Approximate values from a learned model for real and hypothetical materials (not simulated directly):

Within ML-r2SCAN+rVV10 shifted to the HSE06 gap, AgZn$_{2}$GaTe$_{4}$ (I-42m) is found to have a static refractive index n(0) of 2.87.
Within ML-r2SCAN, Sr$_{3}$Au$_{2}$Sn$_{2}$P$_{4}$ (P-6m2) is found to have an atomisation energy per atom of 3.73 eV/atom.